Compound & Symmetry & Case & Functional & Remark & Transition level above valence band (0/-1) [eV] \\
\hline
barium tungsten oxide & I4$_1$/a, tetragonal & F dopant on an O site & ML-HSE06 & further charges may be stable & 5.4 \\
CaMgP2O7 & P-1 & C on O's site & ML-HSE06 & further charges may be stable & 3.3 \\
copper scandium oxide & R$\bar{3}$m, rhombohedral & Co dopant on a Sc site & ML-r²SCAN with HSE06 band edges & further charges may be stable & 1.2 \\
yttrium cyanamide & R$\bar{3}$c, rhombohedral & Ca dopant on an Y site & ML-DD-RSH-CAM & further charges may be stable & 1.6 \\
SrMg$_2$Bi$_2$ & P$\bar{3}$m1, trigonal & Li dopant on a Sr site & ML-DD-RSH-CAM & further charges may be stable & 0.0 \\
zinc thioindate & I$\bar{4}$2m, tetragonal & O dopant on a S site & ML-r²SCAN+rVV10 with HSE06 band edges & further charges may be stable & 2.8 \\
Na$_2$MgSi$_5$O$_{12}$ & P2/c, monoclinic & Ru dopant on a Si site & ML-r²SCAN with HSE06 band edges & further charges may be stable & 4.2 \\
BeGeP$_2$ & Pna2$_1$, orthorhombic & Cr dopant on a Ge site & ML-r²SCAN with HSE06 band edges & further charges may be stable & 0.9 \\
Al$_2$Te$_2$Se & Imm2, orthorhombic & vacant Te site & ML-HSE06 & further charges may be stable & 1.8 \\
ZnPdF$_6$ & R$\bar{3}$, rhombohedral & Na dopant on a Zn site & ML-DD-RSH-CAM & further charges may be stable & 2.3 \\
Zn$_2$TaAs$_3$ & Cmc2$_1$, orthorhombic & antisite Ta on the Zn sublattice & ML-r²SCAN with HSE06 band edges & further charges may be stable & 1.3 \\
cubic Mg$_3$B$_7$O$_{13}$Br & - & vacant O site & ML-r²SCAN with HSE06 band edges & further charges may be stable & 6.6 \\